Machine-learning estimates, not calculations

[ML-HSE06] diamond cubic Si, one Cu atom in an interstitial position next to one Mn atom in an interstitial position: equilibrium binding energy at the conduction band's bottom = 0.87 eV
[ML-predicted HSE06] quartz (SiO2) in P3221, substitutional Zn on the Si sublattice beside Sb substituting for Si: stabilization energy of the pair in Sb_Si(+1) + Zn_Si(0) → Sb_Si–Zn_Si(+1) = 0.69 eV
[estimated HSE06] 4H-SiC, H interstitial next to a Na interstitial: binding energy of the neutral pair = 2.84 eV
[surrogate HSE06] zinc-blende GaAs in F-43m, nearest-neighbour pair of substitutional Si on the As site and W on the Ga sublattice: energy released by the reaction Si_As(-1) + W_Ga(+3) → Si_As–W_Ga(+2) = 1.17 eV
[ML-HSE06] In0.5Ga0.5As, with In and Ga in alternate (001) planes (the real alloy is mostly random), vacancy of In next to interstitial Ni: energy released by the reaction v_In(-1) + Ni_i(+1) → v_In–Ni_i(0) = 1.65 eV
[ML-predicted HSE06] zincite (ZnO), interstitial N with one Sb atom in place of a host Zn atom as its nearest neighbour: binding energy associated with Sb_Zn(+3) + N_i(0) → Sb_Zn–N_i(+3) = 0.16 eV
[ML-HSE06] cubic Y2O3 in Ia-3, complex of the Zr_Y substitutional defect and Zn occupying one Y site at nearest-neighbour separation: binding energy associated with Zn_Y(-1) + Zr_Y(-1) → Zn_Y–Zr_Y(-2) = 0.7 eV
[estimated HSE06] wurtzite AlN in P63mc, Mn_Al-H_i complex: binding energy evaluated at the valence band's top = -1.01 eV
[ML-HSE06] zircon (ZrSiO4), single Zr interstitial immediately neighbouring a single Sn atom replacing Zr: binding energy of the +2 complex = 1.64 eV
[surrogate HSE06] BN in F-43m, V_B defect paired with the Cu_i defect at nearest-neighbour distance: fixed-charge binding energy (q = -1) = 5.58 eV
[ML-HSE06] monoclinic HfO2 in P21/c, nearest-neighbor pair of a Cu_i interstitial and substitutional Ta on the Hf sublattice: neutral complex dissociation energy = 0.66 eV
[ML-HSE06] crystalline InGaZnO4, with Ga and Zn ordered in rows, Mg_In-Na_In pair: complex binding energy, Mg_In(0) + Na_In(0) → Mg_In–Na_In(0) = 0.68 eV